{"formula": "monoclinic SbSe2", "sg": "C2/m, no. 12", "xc": "ML-r2SCAN+rVV10", "longitudinal wave velocity [km/s]": 2.82}
{"formula": "monoclinic Ba4SbPBr2", "sg": "P2/m, no. 10", "xc": "ML-r2SCAN + SOC", "spin-splitting energy ΔE (VB) [meV]": 0.00}
{"formula": "C16H28Cl2Br6P2Pd", "sg": "P-1", "xc": "ML-r2SCAN+rVV10", "splitting between the lowest and second-lowest conduction bands [eV]": 0.59}
{"formula": "tetragonal Y2NiO4", "sg": "P4_2/ncm, no. 138", "xc": "ML-r2SCAN+U", "elastic modulus c13 [GPa]": 105}
{"formula": "tetragonal Al3Ga2Ag4Rh", "sg": "P-42m, no. 111", "xc": "ML-r2SCAN", "tensile modulus [GPa]": 83}
{"formula": "monoclinic LaAuGa4", "sg": "P2_1/m, no. 11", "xc": "ML-r2SCAN", "ΔH_f (incl. SOC) [eV/atom]": -0.51}
{"formula": "orthorhombic Ca2Nb2O7", "sg": "Cmc2_1, no. 36", "xc": "ML-r2SCAN", "vibrational Helmholtz free energy at 1000 K [meV per atom]": -221}
{"formula": "Na2Mg3Se4", "sg": "Fddd", "xc": "ML-r2SCAN shifted to the HSE06 gap", "refractive index extrapolated to infinite wavelength": 2.09}
{"formula": "rhombohedral Cs2Rb3AuSb2", "sg": "R-3m, no. 166", "xc": "ML-r2SCAN+rVV10 shifted to the HSE06 gap", "refractive index along the c axis at 589 nm": 4.35}
{"formula": "monoclinic Sb(HF2)F4", "sg": "C2/m, no. 12", "xc": "ML-r2SCAN+rVV10", "predicted E_g^dir [eV]": 5.55}
{"formula": "Ge22H15Cl2O6V", "sg": "P1", "xc": "ML-r2SCAN+rVV10", "predicted derivative of the band gap with respect to ln V [eV]": 0.89}
{"formula": "InAsSe3", "sg": "Cmc21", "case": "at 300 K", "xc": "ML-r2SCAN", "4ph percentage of the scattering rate of heat-carrying modes": 7.2}
{"formula": "rhombohedral Ni2PdPb4", "sg": "R-3m, no. 166", "xc": "ML-r2SCAN", "interband contribution to ε_2 at 0.75 eV": 55}
{"formula": "tetragonal Sc2CuO4", "sg": "I4/mmm, no. 139", "xc": "ML-r2SCAN", "first-moment Debye temperature [K]": 666}
{"formula": "monoclinic Ba12ZnGaN2", "sg": "Pm, no. 6", "xc": "ML-r2SCAN+rVV10", "total DOS at the Fermi energy [per eV per atom]": 0.567}
{"formula": "rhombohedral ordered Ba0.75Sr0.25O", "sg": "R-3c, no. 167", "case": "(10-14)-oriented surface", "xc": "ML-r2SCAN+U", "energy of filled surface states above the top of the valence band [eV]": 0.161}
{"formula": "Hf4MnFe", "sg": "Cmmm", "xc": "ML-r2SCAN", "ρ [g/cm^3]": 12.7}
{"formula": "La7BiO12", "sg": "Pa-3", "xc": "ML-r2SCAN + SOC", "CB spin splitting [meV]": 0.0}
{"formula": "orthorhombic Sr2CaTe3", "sg": "Immm, no. 71", "xc": "ML-r2SCAN+rVV10", "predicted band gap with SOC [eV]": 1.78}
{"formula": "trigonal InSbSe", "sg": "P-3m1, no. 164", "xc": "ML-r2SCAN+rVV10", "gravimetric heat capacity at constant volume (298 K) [J/(g K)]": 0.229}
{"formula": "tetragonal RuPt4Zn3", "sg": "P4/mmm, no. 123", "xc": "ML-r2SCAN", "interband contribution to ε_2 at 1.25 eV": 45.4}
{"formula": "tetragonal CuSc2", "sg": "P4/mmm, no. 123", "xc": "ML-r2SCAN", "remark": "probably metallic, and in good metals electrons carry most of the heat", "minimum phonon thermal conductivity [W m-1 K-1]": 0.89}
{"formula": "monoclinic Pd2Pt2Au3", "sg": "C2/m, no. 12", "xc": "ML-r2SCAN", "total DOS at the Fermi energy [per eV per atom]": 0.80}
{"formula": "monoclinic La3SiN2", "sg": "P2/m, no. 10", "xc": "ML-r2SCAN", "total magnetic moment per atom [μB/atom]": 0.001}